Lu3Mg4Pa3VS17 (P-1)
functional: ML-r2SCAN+rVV10
valence-band hole effective mass: 13.6 mₑ

P-6m2 WN(10-10) on P-3m1 SrZn2P2(10-11)
functional: ML-r2SCAN+rVV10
remark: this method failed a lab check
work of separation per unit area: 0.69 J m-2

hexagonal SrTe2Mg9 (P6/mmm)
functional: ML-r2SCAN
ΔE_f: -0.32 eV/atom

amorphous As28Ge16Se56
functional: ML-r2SCAN with HSE06's shift
remark: a learned potential made the glass; this method failed a lab check
predicted E_g (Tauc): 1.55 eV

monoclinic Cu2LuRuO6 (P21/c), (10-1) surface, from the bulk band edges
functional: ML-r2SCAN
E_vac − E_VBM: 5.60 eV

GaAs(001)/TaPt3 interface
functional: ML-r2SCAN
energy per unit interface area: 1.05 J m-2

InAlP2(001)/LaC2 interface
functional: ML-r2SCAN with HSE06 band edges
remark: this method failed a lab check
n-type SBH: 0.80 eV

monoclinic K2Mg3Br8 (C2/m)
functional: ML-r2SCAN+rVV10
valence-band hole effective mass: 4.3 mₑ

hexagonal MnBi(10-10) on top of cubic KI(110), coincidence cell 2
functional: ML-r2SCAN+rVV10
remark: this method failed a lab check
work of separation per unit area: 0.26 J m-2

orthorhombic CdMoTeO6 (P21212), point defect In_Cd
functional: ML-r2SCAN+rVV10 with HSE06 band edges
remark: further charges may be stable
(+/0) level relative to the valence band maximum: 3.25 eV

Y3S4 bilayer
functional: ML-r2SCAN+rVV10
remark: this method failed a lab check
separation energy per unit area: 0.297 J m-2

SnGeTe2 (Pmc21), (100) surface, from the bulk band edges
functional: ML-HSE06
E_vac − E_VBM: 4.59 eV